# Neural-network predictions for known or invented materials

According to ML-HSE06, MgS4Te [P21/c, No. 14] has an optical dielectric constant of 6.9.
At the ML-r2SCAN level, CrN4PtSr2Zn3 [Cmc21, No. 36] shows an enthalpy of formation of -0.6 eV per atom.
At the ML-r2SCAN+rVV10 with HSE06 band edges level, I4/mmm Li2CN2(101) on P42/mnm GeO2(100) shows a valence band offset of Li2CN2 with respect to GeO2 of 2.9 eV.
According to ML-r2SCAN+rVV10 with HSE06 band edges, a Si3N4(10-10) (P63/m)/SrSi6N8(110) (Imm2) stack, coincidence cell 2 has a valence band offset of Si3N4 with respect to SrSi6N8 of -0.1 eV.
According to an ML model of the study of adsorption in HSE06 (starting from r2SCAN's structures), a (001)-oriented Au3Ir3Ta5Zr5 surface [Cm, No. 8] has a DFT-HSE06 adsorption energy of atomic oxygen of -2.3 eV.
According to ML-r2SCAN+rVV10 with HSE06 band edges, a fluorine dopant on a sulfur site in palladium thiophosphate (Pd3P2S8) [P-3m1, No. 164] (in the growth environment that most promotes this defect) (remark: further charges may be stable) has a ΔHf (EF = E_VBM + Eg/2) of 0.9 eV.
According to ML-HSE06+SOC, an AlAs1−xPx (x = 0.875)/AlxGa1−xAs (x = 0.5625) heterostructure, (001) orientation, at the in-plane lattice constant of Al0.25Ga0.75As (remark: this method failed a lab check) has a valence band offset of AlAs0.125P0.875 with respect to Al0.5625Ga0.4375As of -0.5 eV.
At the ML-r2SCAN+rVV10 with HSE06 band edges level, monolayer GaS on Ti(0001) (remark: this method failed a lab check) shows a Schottky barrier height for electrons of 1.7 eV.